ScAs on 4H-SiC(000-1); ML-r2SCAN with HSE06 band edges (remark: this method failed a lab check); electron barrier 2.2 eV
stannite Ag2ZnSnS4, Al_Sn center; ML-HSE06 hybrid DFT (remark: further charges may be stable); transition level above valence band (+1/0) 0.0 eV